Surrogate-model predictions

[surrogate HSE06] monoclinic ZrO2, one Zn atom in place of a host Zr atom directly beside the Al-on-Zr substitution: association energy for Al_Zr(0) + Zn_Zr(+1) → Al_Zr–Zn_Zr(+1) = 1.26 eV
[ML-HSE06] HfSiO4 (I41/amd), Nb interstitial in the +5 charge state, zircon-type: hopping barrier for long-range diffusion = 1.46 eV
[estimated HSE06] crystalline InGaZnO4, with Ga and Zn ordered in rows, one Ca atom in place of a host Ga atom next to a vacancy left by a missing In atom: binding energy (positive if they attract) (Ca_Ga(-1) + v_In(-2) → Ca_Ga–v_In(-3)) = -0.16 eV
[surrogate HSE06] α-Al2O3, N_i interstitial beside boron on the aluminum site: complex binding energy with E_F at the conduction band's bottom = 0.9 eV
[ML-estimated HSE06] zinc-blende InP, As at a P site next to Ca substituting for In: binding energy in the neutral charge state = 0.18 eV
[ML-predicted HSE06] HfZrO4 (Pc), Ta on Hf's site next to Ta on Hf's site, an ordered alloy: complex binding energy for total charge -3 = 0.42 eV
[surrogate HSE06] zinc-blende AlAs, vacancy on the Al sublattice next to one Sn atom in place of a host Al atom (remark: shallow levels aren't counted): transition level for +1/0 relative to the VBM = 0.35 eV
[ML-HSE06] A-type La2O3, nearest-neighbour pair of the Fe_i defect and Zn substituting for La: binding energy (positive if they attract) (Zn_La(-1) + Fe_i(+2) → Zn_La–Fe_i(+1)) = 1.24 eV